| compound | symmetry | theory | vacuum work function [eV] |
|---|---|---|---|
| AsO₂Y₄(023) slab | No. 63 | ML-DFT (r2SCAN) | 3.08 |
| Al₂ZnZr(111) slab | No. 123 | ML-DFT (r2SCAN) | 4.42 |